Calculated results with some random noise added

With approximate HSE06, we obtain for substitutional As on the N sublattice paired with interstitial H in wurtzite GaN a pair binding energy (As_N(0) + H_i(+1) → As_N–H_i(+1)) of 0.32 eV.

With approximate HSE06, we obtain for the first-neighbour pair formed by the C-on-N substitution and a single Zr atom replacing Al in wurtzite AlN (remark: C_N–Zr_Al(+4) may not be converged) an energy released by the reaction C_N(+3) + Zr_Al(+1) → C_N–Zr_Al(+4) of -0.4 eV.

Calculations on B in place of one C atom paired with a C interstitial in cubic diamond (C) with approximate HSE06 yield a pair binding energy at total charge -1 of 0.56 eV.

With approximate HSE06, we obtain for the F-on-O substitution as a nearest neighbour of N at an interstitial site in monoclinic HfO2 (space group P21/c) (remark: F_O–N_i can rearrange into a lower defect; N_i can rearrange into a lower defect) a binding energy (positive if they attract) (Fermi level at the host's own trapped hole's level) of -0.5 eV.

Calculations on the Mg_Ga-Zn_Ga pair in β-Ga2O3 with approximate HSE06 (remark: the host may rearrange around Mg_Ga–Zn_Ga(+1)) yield a binding energy of the complex formed via Mg_Ga(0) + Zn_Ga(+1) → Mg_Ga–Zn_Ga(+1) of 0.35 eV.

With approximate HSE06, we obtain for a complex of substitutional F on the O site and the N_O substitutional defect at nearest-neighbour separation in α-Al2O3 an energy released by the reaction F_O(+1) + N_O(0) → F_O–N_O(+1) of 0.58 eV.

With approximate hybrid DFT (HSE06), we obtain for a B-on-C substitution complexed with a vanadium-on-Si substitution in 4H-silicon carbide a binding energy Eb (energy released on pairing) for (B_{C}-vanadium_{Si})^{-1} formed from B_{C}^{-1} + vanadium_{Si}^{0} of -0.06 eV.

With approximate HSE06, we obtain for Be in place of one B atom next to Be in place of one B atom in zinc-blende BAs a binding energy (positive if they attract) (between neutral defects) of 0.69 eV.

With approximate HSE06, we obtain for an O interstitial beside Bi in place of one Si atom in silicon a binding energy (Fermi level at the conduction band's bottom) of 0.11 eV.

Calculations on Al on Hf's site next to Ta on Hf's site in HfZrO4 (space group Pc) (an ordered alloy) with approximate HSE06 yield a complex binding energy with E_F at mid-gap of 0.61 eV.

With approximate HSE06, we obtain for the V_La-H_i complex in hexagonal La2O3 (remark: the host may rearrange around v_La–H_i(+1); the host may rearrange around v_La(0)) a binding energy evaluated at the host's own trapped hole's level of 1.01 eV.

With approximate HSE06, we obtain for the nearest-neighbour configuration of the C_O substitutional defect and C occupying one O site in bixbyite In2O3 (remark: a level of C_O–C_O may be missing) a binding energy at E_F = the conduction band's bottom of 4.82 eV.